Estimates for ideal, clean interfaces

* La2Sn2O7 (100) [Fd-3m] covered by SbI3 (10-11) [R-3]: ML-estimated r²SCAN+rVV10 work of separation 0.64 J/m²
* Imma BaAg2(011) on P-3m1 MgO2H2(0001): ML-estimated r²SCAN+rVV10 (remark: this method failed a lab check: work of separation) work of separation 0.58 J/m²
* Os (0001) [P63/mmc] covered by Zr9S2 (001) [I41/amd]: ML-estimated r²SCAN+rVV10 work of separation 4.67 J/m²
* PtIn2 (111) [Fm-3m] covered by MgAu (100) [Pm-3m]: ML-estimated r²SCAN+rVV10 work of separation 1.7 J/m²